Machine-learning estimates, not calculations

F-43m LiAlSi(100) on Pa-3 RuSe2(100) by surrogate r²SCAN+rVV10 -> work of separation 2.07 J/m²
body-centered cubic V(100) on top of orthorhombic InPO4(011) by surrogate r²SCAN+rVV10 (remark: this method failed a lab check: work of separation) -> work of separation 2.72 J/m²
wolframite-type NiWO4(120) on top of orthorhombic Na3AgO2(001) by surrogate r²SCAN+rVV10 -> work of separation 0.9 J/m²
tetragonal TiAl3(001) on top of trigonal SnS2(0001) by surrogate r²SCAN+rVV10 (remark: this method failed a lab check: work of separation) -> work of separation 2.53 J/m²
Pm-3m SmRh(111) on Pm-3m Sc3InN(111) by surrogate r²SCAN+rVV10 -> work of separation 3.05 J/m²
hexagonal Ti3Se4(10-10) on top of orthorhombic Y4C5(010) by surrogate r²SCAN+rVV10 -> work of separation 2.33 J/m²
hexagonal YSi2(10-11) on top of hexagonal WB2(0001) by surrogate r²SCAN+rVV10 -> work of separation 3.9 J/m²
Pm-3m SrTiO3(110) on Fm-3m KF(100) by surrogate r²SCAN+rVV10 -> work of separation 0.36 J/m²
Im-3m V(100) on Cmc21 Sr2Nb2O7(010) by surrogate r²SCAN+rVV10 (remark: this method failed a lab check: work of separation) -> work of separation 2.08 J/m²
cubic TiC(100) on top of cubic V3Ge(100) by surrogate r²SCAN+rVV10 -> work of separation 2.9 J/m²
Cmcm Zr3AlN(001) on P6/mmm NbB2(10-11) by surrogate r²SCAN+rVV10 -> work of separation 3.29 J/m²
Sc(0001) on CoSi2(111) by surrogate r²SCAN+rVV10 (remark: this method has passed no lab check, and failed one on pairs that react) -> work of separation 3.93 J/m²
orthorhombic Ni2Si(100) on top of orthorhombic CaAg(111) by surrogate r²SCAN+rVV10 -> work of separation 2.5 J/m²
α-W(111) on top of cubic GaAs(111)B by surrogate r²SCAN+rVV10 (remark: this method failed a lab check: work of separation) -> work of separation 3.25 J/m²
cubic ScPt3(100) on top of hexagonal NiSb(10-10) by surrogate r²SCAN+rVV10 -> work of separation 2.43 J/m²
body-centered cubic Nb(111) on top of L21 Co2MnGe(111) by surrogate r²SCAN+rVV10 -> work of separation 4.73 J/m²
rhombohedral Sb(0001) on top of hexagonal WSe2(0001) by surrogate r²SCAN+rVV10 (remark: this method failed a lab check: work of separation) -> work of separation 0.28 J/m²
orthorhombic perovskite SrNbO3(100) on top of cubic LaMg(110) by surrogate r²SCAN+rVV10 -> work of separation 2.34 J/m²
Pm-3m HfRu(110) on Fm-3m ZrB12(111) by surrogate r²SCAN+rVV10 -> work of separation 5.29 J/m²
F-43m NiMnSb(111) on Fd-3m LaMg2(111) by surrogate r²SCAN+rVV10 -> work of separation 2.25 J/m²
Pm-3m CuAu3(111) on R-3m YOF(0001) by surrogate r²SCAN+rVV10 (remark: this method failed a lab check: work of separation) -> work of separation 0.44 J/m²
Pm-3m LaZn(110) on P6/mmm ThNi2(10-10) by surrogate r²SCAN+rVV10 -> work of separation 3.24 J/m²
Li(110) on Sr-ended SrZrO3(010) (orthorhombic perovskite structure) by surrogate r²SCAN+rVV10 (remark: this method failed a lab check: a work of adhesion's change between two substrates) -> work of separation 0.92 J/m²
cubic Mo3Ge(111) on top of hexagonal MoSe2(0001) by surrogate r²SCAN+rVV10 (remark: this method failed a lab check: work of separation) -> work of separation 1.31 J/m²
hexagonal Ru(10-10) on top of α-BaCu2Se2(100) by surrogate r²SCAN+rVV10 (remark: this method failed a lab check: work of separation) -> work of separation 2.9 J/m²
orthorhombic inverse perovskite Sr3SiO(100) on top of cubic HfO2(110) by surrogate r²SCAN+rVV10 -> work of separation 1.09 J/m²
cubic K2O(110) on top of cubic Ge(110) by surrogate r²SCAN+rVV10 -> work of separation 1.29 J/m²
Cu(001) on TaN-terminated Ta2N(11−21) by surrogate r²SCAN+rVV10 (remark: this method has passed no lab check, and failed one on pairs that react) -> work of separation 3.36 J/m²
hexagonal GaS(0001) on top of cubic GeTe(111) by surrogate r²SCAN+rVV10 -> work of separation 0.23 J/m²
half-Heusler YNiSb(110) on top of t-HfO2(100) by surrogate r²SCAN+rVV10 -> work of separation 1.55 J/m²
tetragonal WSi2(110) on top of hexagonal Hf5Al3N(10-11) by surrogate r²SCAN+rVV10 -> work of separation 3.3 J/m²
Ni(111) on Ti-terminated Ti5Si3(0001) by surrogate r²SCAN+rVV10 (remark: this method has passed no lab check, and failed one on pairs that react) -> work of separation 3.79 J/m²